Crystal & Symmetry & Case & Theory & ΔE$_f$ [eV] \\
\hline
triclinic C$_{24}$H$_{12}$I$_4$N$_2$ & P$\bar{1}$, no. 2 & neutral V$_{N}$, N-rich & ML-r2SCAN & 2.37 \\